Estimated by a model fitted to DFT

1. HfO2 (Pca21), Ti on Hf's site next to interstitial H: estimated hybrid DFT (HSE06) binding energy of the complex (($\mathrm{Ti_{Hf}}$–$\mathrm{H_{i}}$)′′ from $\mathrm{Ti_{Hf}}$′ + $\mathrm{H_{i}}$′, positive means attraction) 0.03 eV
2. wurtzite AlN (P63mc), In on Al's site next to Y on Al's site: ML-hybrid DFT (HSE06) binding energy of the complex (($\mathrm{In_{Al}}$–$\mathrm{Y_{Al}}$)$^{×}$ from $\mathrm{In_{Al}}^{×}$ + $\mathrm{Y_{Al}}^{×}$, positive means attraction) -0.09 eV
3. h-BN, $\mathrm{Y_{B}}$-$\mathrm{Cl_{N}}$ associate: ML-estimated hybrid DFT (HSE06) binding energy of the complex (neutral pair from neutral constituents, positive means attraction) 1.68 eV
4. monoclinic ZrO2 (P21/c), Cl on O's site next to interstitial vanadium (V, which isn't a vacancy): ML-predicted hybrid DFT (HSE06) binding energy of the complex (neutral pair from neutral constituents, positive means attraction) 0.66 eV
5. monoclinic ordered Hf$_{0.5}$Zr$_{0.5}$O$_{2}$ (Pc), $\mathrm{Se_{O}}$-$\mathrm{C_{Hf}}$ associate, an ordered alloy: ML-estimated hybrid DFT (HSE06) binding energy of the complex (($\mathrm{C_{Hf}}$–$\mathrm{Se_{O}}$)′′ from $\mathrm{C_{Hf}}$′′ + $\mathrm{Se_{O}}^{×}$, positive means attraction) 2.01 eV
6. cubic GaAs, $\mathrm{Re_{Ga}}$-$\mathrm{Ca_{Ga}}$ associate: ML-predicted hybrid DFT (HSE06) binding energy of the complex (($\mathrm{Ca_{Ga}}$–$\mathrm{Re_{Ga}}$)$^{×}$ from $\mathrm{Ca_{Ga}}$′ + $\mathrm{Re_{Ga}}^{•}$, positive means attraction) 0.41 eV
7. c-Si, $\mathrm{Sc_{Si}}$-$\mathrm{Bi_{Si}}$ associate: ML-hybrid DFT (HSE06) binding energy of the complex (Fermi energy at the conduction band edge, positive means attraction) 0.71 eV
8. cubic MgO (Fm$\bar{3}$m), $\mathrm{Te_{O}}$-$\mathrm{Na_{Mg}}$ associate: ML-estimated hybrid DFT (HSE06) binding energy of the complex (($\mathrm{Na_{Mg}}$–$\mathrm{Te_{O}}$)$^{•••}$ from $\mathrm{Na_{Mg}}$′ + $\mathrm{Te_{O}}^{••••}$, positive means attraction) 2.41 eV
9. alpha-Al$_{2}$O$_{3}$, $\mathrm{Cu_{Al}}$-$\mathrm{Ca_{Al}}$ associate: ML-predicted hybrid DFT (HSE06) binding energy of the complex (($\mathrm{Ca_{Al}}$–$\mathrm{Cu_{Al}}$)$^{•}$ from $\mathrm{Ca_{Al}}^{×}$ + $\mathrm{Cu_{Al}}^{•}$, positive means attraction) 0.86 eV
10. 4H-SiC (P63mc), Au on Si's site next to a vacancy of C: ML-estimated hybrid DFT (HSE06) binding energy of the complex (($\mathrm{Au_{Si}}$–$\mathrm{V_{C}}$)′′ from $\mathrm{Au_{Si}}$′′ + $\mathrm{V_{C}}^{×}$, positive means attraction) 3.15 eV
11. beta-Ga2O3 (C2/m), vacancy of Ga next to interstitial K: ML-hybrid DFT (HSE06) binding energy of the complex (($\mathrm{V_{Ga}}$–$\mathrm{K_{i}}$)$^{×}$ from $\mathrm{V_{Ga}}$′ + $\mathrm{K_{i}}^{•}$, positive means attraction) 1.85 eV
12. bixbyite In$_{2}$O$_{3}$, $\mathrm{Hf_{In}}$-$\mathrm{Ca_{In}}$ associate: surrogate hybrid DFT (HSE06) binding energy of the complex (Fermi level at the host's own trapped hole's level, positive means attraction) 0.01 eV
13. wurtzite GaN, $\mathrm{La_{Ga}}$-$\mathrm{B_{Ga}}$ associate: ML-predicted hybrid DFT (HSE06) binding energy of the complex (Fermi energy at the conduction band edge, positive means attraction) 0.57 eV
14. rhombohedral LaAlO$_{3}$, $\mathrm{Cl_{i}}$-$\mathrm{Cu_{Al}}$ associate: surrogate hybrid DFT (HSE06) binding energy of the complex (($\mathrm{Cu_{Al}}$–$\mathrm{Cl_{i}}$)$^{••}$ from $\mathrm{Cu_{Al}}^{•}$ + $\mathrm{Cl_{i}}^{•}$, positive means attraction) 0.83 eV
15. tetragonal SrTiO$_{3}$ (I4/mcm), $\mathrm{Re_{Ti}}$-$\mathrm{Na_{Sr}}$ associate: estimated hybrid DFT (HSE06) binding energy of the complex (($\mathrm{Na_{Sr}}$–$\mathrm{Re_{Ti}}$)$^{•}$ from $\mathrm{Na_{Sr}}$′ + $\mathrm{Re_{Ti}}^{••}$, positive means attraction) 0.09 eV
16. α-quartz GeO$_{2}$, $\mathrm{Si_{Ge}}$-$\mathrm{Al_{Ge}}$ associate: ML-predicted hybrid DFT (HSE06) binding energy of the complex (Fermi level at the host's own trapped hole's level, positive means attraction) 0.24 eV
17. zinc-blende SiGe (F-43m), Be on Si's site next to O on Ge's site, an ordered alloy: ML-predicted hybrid DFT (HSE06) binding energy of the complex (Fermi energy at the conduction band edge, positive means attraction) 0.82 eV
18. C (Fd-3m), P on C's site next to Zn on C's site: ML-hybrid DFT (HSE06) binding energy of the complex (($\mathrm{P_{C}}$–$\mathrm{Zn_{C}}$)$^{×}$ from $\mathrm{P_{C}}^{•}$ + $\mathrm{Zn_{C}}$′, positive means attraction) 1.2 eV
19. CuAu-I ordered InGaAs2 (P-4m2), Ca on In's site next to interstitial C, an ordered alloy: estimated hybrid DFT (HSE06) binding energy of the complex (Fermi energy at the conduction band edge, positive means attraction) 0.38 eV
20. rutile TiO2 (P42/mnm), Ca on Ti's site next to interstitial F: ML-estimated hybrid DFT (HSE06) binding energy of the complex (($\mathrm{Ca_{Ti}}$–$\mathrm{F_{i}}$)′ from $\mathrm{Ca_{Ti}}$′′ + $\mathrm{F_{i}}^{•}$, positive means attraction) 0.78 eV
21. zinc-blende CdTe (F$\bar{4}$3m), $\mathrm{C_{Cd}}$-$\mathrm{As_{Te}}$ associate: surrogate hybrid DFT (HSE06) binding energy of the complex (neutral pair from neutral constituents, positive means attraction) 1.2 eV
22. beta-Si3N4 (P63/m), Fe on Si's site next to P on N's site: ML-predicted hybrid DFT (HSE06) binding energy of the complex (($\mathrm{Fe_{Si}}$–$\mathrm{P_{N}}$)′′ from $\mathrm{Fe_{Si}}$′′ + $\mathrm{P_{N}}^{×}$, positive means attraction) 0.54 eV
23. Ge-I, $\mathrm{Te_{Ge}}$-$\mathrm{Au_{Ge}}$ associate: estimated hybrid DFT (HSE06) binding energy of the complex (Fermi energy at the conduction band edge, positive means attraction) 1.66 eV
24. 2H-WSe$_{2}$, $\mathrm{Cr_{i}}$-$\mathrm{P_{Se}}$ associate: surrogate hybrid DFT (HSE06) binding energy of the complex (($\mathrm{P_{Se}}$–$\mathrm{Cr_{i}}$)$^{•}$ from $\mathrm{P_{Se}}$′ + $\mathrm{Cr_{i}}^{••}$, positive means attraction) 1.18 eV